formula & symmetry & method & result \\
\hline
C11H12O4 & Cc, #9 & ML-r²SCAN & ion-clamped dielectric constant (r²SCAN) 2.7 \\
Na2CuP & Pnma, #62 & ML-r²SCAN and r²SCAN+rVV10 & high-frequency dielectric constant ε∞ 7.8 \\
LaGaO4 & P21/c, #14 & ML-r²SCANh & high-frequency dielectric constant ε∞ 3.6 \\
Na2SnO2 (sodium stannite) & P212121, #19 & ML-r²SCAN & high-frequency dielectric constant ε∞ 3.9 \\
Cr4GaSiAgSe10 & P1, #1 & ML-r²SCAN & ion-clamped dielectric constant (r²SCAN) 10 \\
HfNCl (hafnium nitride chloride) & P21/c, #14 & ML-r²SCAN & high-frequency dielectric constant ε∞ 5.1 \\
MgMn2O4 (magnesium manganite) & Cc, #9 & ML-HSE06 & high-frequency dielectric constant ε∞ 4.6 \\
Ge2Fe2Tl2O9 & Pbam, #55 & ML-HSE06 & high-frequency dielectric constant ε∞ 4.8 \\
ZnV2O4 & P1 & ML-HSE06 & high-frequency dielectric constant ε∞ 4.6 \\
Ce2BiCuS5 & Pnma & ML-r²SCAN+rVV10 and HSE06 & high-frequency dielectric constant ε∞ 9 \\
ZnBaO2 & Cmme, #67 & ML-r²SCAN and HSE06 & high-frequency dielectric constant ε∞ 3.8 \\
AgSrGaSe3 & C2221, #20 & ML-r²SCAN & ion-clamped dielectric constant (r²SCAN) 6.7 \\
KDyW2O8 & P2/c, #13 & ML-HSE06 & high-frequency dielectric constant ε∞ 3.6 \\
K3PS4 (potassium tetrathiophosphate) & Pnma, #62 & ML-r²SCAN & ion-clamped dielectric constant (r²SCAN) 3.4 \\
LiGdMo2O8 (lithium gadolinium molybdate) & P2/c, #13 & ML-HSE06 & high-frequency dielectric constant ε∞ 4.0 \\
Na4Au2BiSb & Amm2 & ML-r²SCAN & ion-clamped dielectric constant (r²SCAN) 15 \\
Nd2NI3 & P-1 & ML-r²SCAN & ion-clamped dielectric constant (r²SCAN) 4.9 \\
La2Ti3O9 & P63/m, #176 & ML-HSE06 & high-frequency dielectric constant ε∞ 3.9 \\
Zn2Co4Te3O12 & C2/c, #15 & ML-HSE06 & high-frequency dielectric constant ε∞ 4.0 \\
Rb2Sn2S5 & C2/c, #15 & ML-r²SCAN and r²SCAN+rVV10 & high-frequency dielectric constant ε∞ 4.8 \\
La4Mo3WO16 & Pnnm & ML-HSE06 & high-frequency dielectric constant ε∞ 4.9 \\
Ca6VO8 & I4/mmm, #139 & ML-r²SCAN+U and HSE06 & high-frequency dielectric constant ε∞ 3.5 \\
NaY(SO4)2 (sodium yttrium sulfate) & P21/m, #11 & ML-r²SCAN & ion-clamped dielectric constant (r²SCAN) 2.5 \\
Na2Mg3Cd3Ge3Te10 & P21, #4 & ML-r²SCAN & ion-clamped dielectric constant (r²SCAN) 7.8 \\